Machine-learning estimates for known or invented materials.

formula & space group & case & theory & remark & VBM depth below vacuum [eV] \\
\hline
Ac3MnAlS7 & P63 & (10-10) surface, from the bulk band edges & ML-HSE06 & - & 5.39 \\
Cs$_{6}$Fe$_{9}$O$_{16}$ & R32 & (10$\bar{1}$4) surface plane, from the bulk band edges & ML-HSE06 & - & 4.68 \\
Dy$_{2}$TiO$_{5}$ & Pnma & (1 1 2) surface plane, from the bulk band edges & ML-HSE06 & 4f levels left out & 7.36 \\
NiCr$_{2}$O$_{7}$ & R$\bar{3}$ & (01$\bar{1}$2) surface plane, from the bulk band edges & ML-r²SCAN+U & - & 8.79 \\
Sr$_{2}$As$_{2}$O$_{7}$ & C2/m & (0 0 1) surface plane, from the bulk band edges & ML-r²SCAN & - & 7.24 \\
ZrSeS & P213 & (110) surface, from the bulk band edges & ML-HSE06 & - & 6.52 \\
BaZnF$_{4}$ & Cmcm & (1 0 0) surface plane, from the bulk band edges & ML-r²SCAN & - & 6.45 \\
Zn$_{2}$CrSbO$_{6}$ & P2$_{1}$/c & (0 1 0) surface plane, from the bulk band edges & ML-HSE06 & - & 7.35 \\
BaCuF$_{6}$ & C2/m & (1 0 0) surface plane, from the bulk band edges & ML-HSE06 & - & 9.71 \\
Mo$_{3}$ReAsTe$_{7}$ & Pm & (1 0 $\bar{2}$) surface plane, from the bulk band edges & ML-HSE06 & - & 4.93 \\
GeTeS$_{4}$ & C2 & (0 0 1) surface plane, from the bulk band edges & ML-HSE06 & - & 6.14 \\
BeGeN$_{2}$ & Pna2$_{1}$ & (1 1 0) surface plane, from the bulk band edges & ML-HSE06 & - & 7.04 \\
Hg$_{2}$WO$_{4}$ & C2/c & (1 1 0) surface plane, from the bulk band edges & ML-HSE06 & - & 6.98 \\
AgIn$_{3}$As$_{2}$Se$_{2}$ & P$\bar{4}$m2 & (1 1 4) surface plane, from the bulk band edges & ML-r²SCAN+rVV10 & - & 5.18 \\
LaPuN$_{3}$ & P$\bar{1}$ & (1 0 0) surface plane, from the bulk band edges & ML-HSE06 & - & 3.60 \\
Br5Se4U & P-1 & (010) facet, from the bulk band edges & ML-r²SCAN+rVV10 & - & 6.20 \\
SrBi$_{2}$Al$_{4}$O$_{10}$ & P$\bar{1}$ & (0 0 1) surface plane, from the bulk band edges & ML-r²SCAN & - & 5.84 \\
Ac$_{6}$RuO$_{8}$ & Fm$\bar{3}$m & (1 1 0) surface plane, from the bulk band edges & ML-HSE06 & - & 2.53 \\
CaTiTeO$_{6}$ & P2$_{1}$/c & (1 0 $\bar{1}$) surface plane, from the bulk band edges & ML-HSE06 & - & 8.55 \\
Ba$_{2}$CaMoO$_{6}$ & C2/m & (3 1 $\bar{1}$) surface plane, from the bulk band edges & ML-HSE06 & - & 6.70 \\
double perovskite Ba$_{2}$CaTeO$_{6}$ & - & (1 1 1) surface plane, from the bulk band edges & ML-r²SCAN & - & 3.40 \\
Rb3Sr2F7 & I4/mmm & (100) surface, from the bulk band edges & ML-HSE06 & - & 7.70 \\
GeHfS$_{3}$ & P2$_{1}$/c & (1 1 0) surface plane, from the bulk band edges & ML-HSE06 & - & 5.94 \\
Si$_{2}$S$_{7}$ & P2$_{1}$/c & (0 1 0) surface plane, from the bulk band edges & ML-HSE06 & - & 6.75 \\